* V3Mo2Al [Pmm2]: ML-r²SCAN interband contribution to ε2 at 3 eV 22.7
* NbMn2In5 [I4/mmm]: ML-r²SCAN degree of transport spin polarisation 2 %
* Cu2GaGe [Pmmn]: ML-r²SCAN maximum plasma frequency 7.75 eV
* BaCu(SeO4)2 [P-1], at T = 300 K: ML-r²SCAN κ-weighted median phonon relaxation time 3.55 ps
* La2Ta2NbAl8Ga [Amm2]: ML-r²SCAN C_abs/V of a small sphere in water (400–700 nm) 12.3 μm²/μm³
* Mn2Zn3Sn8 [C2/m]: ML-r²SCAN maximum plasma frequency 3.97 eV
* I41/amd Mo2N(001) on Pmc21 AlInN2(010) [wurtzite (10-10)]: ML-r2SCAN+rVV10 interface dipole barrier -0.19 eV
* YThCo10 [Cmmm]: ML-r²SCAN ρλ along the worst axis 19.2 ×10⁻¹⁶ Ω m²
* SrNaInSe3 [P21/m], at T = 300 K: ML-r2SCAN+rVV10 ω at 50% κph accumulation 34.6 cm-1
* Ta7Ni11As7O46 [P21/c], at 300 K: ML-r2SCAN+U isochoric heat capacity per unit volume 2.88 MJ/(m³ K)
* interface between ZrRh3 and Cd2SeTe(001): ML-r2SCAN with HSE06 band edges (remark: this method failed a lab check) EF − Ev at the interface 1.04 eV
* Rb2YAlGe4O12 [C2/c]: ML-HSE predicted direct gap Eg^dir 5.39 eV
* CrHf3Sb2(PO4)6 [P1]: ML-r2SCAN+U shifted to the HSE06 gap photon energy at which the direct absorption coefficient reaches 10 μm⁻¹ 4.28 eV
* InN(10-10) [P63mc] grown on B6As(01-12) [R-3m]: ML-r2SCAN+rVV10 with HSE06 band edges conduction-band edge of InN above that of B6As -2.54 eV
* Sr2Ge7O16 [R-3]: ML-r²SCAN vibrational free energy F_vib at T = 298 K 53 meV per atom
* RbKAu2Te2 [P-3m1]: ML-r2SCAN+rVV10 wavelength of the dip in reflectivity 615 nm